Task: estimate the ML-r2SCAN+U result for monoclinic V2OF7 [Cm].
Answer: volume 13.1 Å³ per atom

Q: What does ML-DFT-r2SCAN give for orthorhombic gallium orthovanadate [Pmmn]?
A: The ionic permittivity is 9.0.

Q: What does ML-r2SCAN+rVV10 give for monoclinic Sr2InBiAs [P21/m]?
A: The states at the Fermi level is 0.297 per eV per atom.

Task: estimate the ML-r2SCAN+rVV10 result for Al3InAg4As8S24 [P21/c] (at 300 K).
Answer: median free path (heat carriers) 22.4 nm

Q: What does ML-DFT-r2SCAN give for orthorhombic Ti5Re2Pd2N10 [Pmmn]?
A: The elastic constant (C33) is 452 GPa.

Q: What does ML-DFT-r2SCAN give for monoclinic Mg3In6Ga3BW [Cm]?
A: The longitudinal sound speed is 3.62 km/s.

Q: What does ML-DFT-r2SCAN give for Rh6Ru6Sn [Immm]?
A: The volume is 14.1 Å³ per atom.

Q: What does ML-r2SCAN+rVV10 give for orthorhombic BaSiO3(001)/hexagonal MoTe2(0001)?
A: The interface dipole is -0.34 eV.

Task: estimate the ML-r2SCAN+rVV10 result for hexagonal Li8TiS6 [P63cm].
Answer: predicted least direct gap slope with log volume 0.43 eV

Q: What does ML-DFT-r2SCAN give for tetragonal ScAlSi2 [I-4m2]?
A: The cohesive energy is 4.56 eV/atom.

Task: estimate the ML-DFT-r2SCAN result for Ca3Pt3Zn [Cmcm].
Answer: reflectance (550 nm) 44.8 %

Q: What does ML-DFT-r2SCAN give for tetragonal YVCo4B4 [P4/mmm]?
A: The elastic constant (C11) is 417 GPa.